Estimated by a model fitted to DFT

[surrogate HSE06] monoclinic HfO2 in P21/c, nearest-neighbor pair of Y on the Hf site and Mo replacing a Hf atom (remark: shallow levels aren't counted): depth of the 0/-1 level below the CBM = 2.21 eV
[ML-estimated HSE06] C in Fd-3m, Zn on C's site next to interstitial O (remark: shallow levels aren't counted): ε(-1/-2) measured down from the conduction band edge = 1.4 eV
[estimated HSE06] 3C-SiC, nearest-neighbour configuration of substitutional In on the Si site and substitutional Li on the Si site (remark: shallow levels aren't counted): distance of the -2/-3 level below the conduction band = 0.58 eV